Learned estimates of DFT results for materials that may not exist (not first-principles results):

Q: What does ML-DFT-r2SCAN give for NbRe$_2$Zn(221) surface (Fm$\bar{3}$m)?
A: The vacuum work function is 4.29 eV.

Q: What does ML-r2SCAN+rVV10 give for Ge$_8$OTe$_7$ (P$\bar{1}$)?
A: The static dielectric constant κ is 40.8.

Task: estimate the ML-r2SCAN with HSE06's shift result for non-crystalline 51.5Bi$_2$O$_3$–48.5BaO (mol%) (remark: a learned potential made the glass; this method failed a lab check).
Answer: predicted optical band gap (Tauc) 3.02 eV

Task: estimate the ML-DFT-r2SCAN result for a ScNi/ZnS (001) Schottky junction.
Answer: interface energy E$_{int}$ -1.11 J/m2

Q: What does ML-DFT-r2SCAN give for Sr2PtHfO6 (C2/m)?
A: The modulus of rigidity is 71 GPa.

Task: estimate the ML-DFT-r2SCAN result for non-crystalline Si$_{0.91}$Y$_{0.09}$O$_{1.784}$N$_{0.114}$ (remark: a learned potential made the glass).
Answer: predicted band gap E$_g$ including band-tail states 4.24 eV

Task: estimate the ML-r2SCAN+rVV10 result for orthorhombic Ba$_2$ZnSb$_2$ (011) deposited on cubic TiPtGe (110), lattice match 2 (remark: this method failed a lab check).
Answer: ideal work of separation (W$_{sep}$) 1.62 J/m2

Q: What does ML-DFT-HSE06 give for NbPd$_2$Se$_5$Y (C2/m)?
A: The predicted E$_g$ is 0.00 eV.

Q: What does ML-DFT-r2SCAN give for Ir$_3$RhS$_8$Zn$_2$(100) surface (P$\bar{4}$3m)?
A: The surface energy γ is 1.08 J/m2.

Q: What does ML-RPBE give for Fe$_{17}$N$_3$Sm$_2$(01$\bar{1}$5) surface (R$\bar{3}$m)?
A: The RPBE adsorption energy of O is -1.52 eV.

Q: What does ML-DFT-r2SCAN give for ScRhPdSi2 (I-4m2)?
A: The incompressibility is 163 GPa.

Task: estimate the ML-DFT-r2SCAN result for PRu$_3$(101) surface (Pnma).
Answer: surface energy γ 2.19 J/m2